At the ML-HSE level, RhLa$_4$Te$_3$ (space group Cmmm, orthorhombic) shows a predicted band gap E$_g$ of 0.0 eV.

At the ML-QSGW level, Ga$_2$CuAsSe$_2$ (space group I$\bar{4}$m2, tetragonal) shows a predicted band gap E$_g$ of 1.1 eV.

At the ML-HSE06+D3 level, Bi2Ge2Se5 (space group P-3m1) shows a predicted band gap E$_g$ of 0.7 eV.

At the ML-HSE level, Nb$_{36}$BeSr$_5$O$_{96}$ (space group Pm, monoclinic) shows a predicted band gap E$_g$ of 3.7 eV.

According to ML-HSE, Bi$_3$Sr$_4$Ba$_4$SbTe$_2$ (space group C2, monoclinic) has a predicted band gap E$_g$ of 1.5 eV.

At the ML-HSE level, V$_4$Y$_3$NdO$_{16}$ (space group C222, orthorhombic) (remark: 4f levels left out) shows a predicted band gap E$_g$ of 4.5 eV.

At the ML-HSE level, LiMgCrF6 (space group P-31c) shows a predicted band gap E$_g$ of 6.0 eV.

According to ML-HSE, In$_3$Y$_2$Ba$_5$Ge$_2$ (space group P2/m, monoclinic) has a predicted band gap E$_g$ of 0.0 eV.

According to ML-HSE, SrMn2O4 (space group Pnma) has a predicted band gap E$_g$ of 3.0 eV.

According to ML-HSE, Lu$_2$GeO$_5$ (space group Pnma, orthorhombic) has a predicted band gap E$_g$ of 5.3 eV.

According to an ML model of an optimally tuned hybrid with spin-orbit coupling, Pt$_3$MnBa$_2$O$_8$ (space group P$\bar{3}$1m, trigonal) has a predicted band gap E$_g$ of 2.9 eV.

According to ML-HSE, Tutton salt K$_2$Zn(SeO$_4$)$_2$·6H$_2$O has a predicted band gap E$_g$ of 5.9 eV.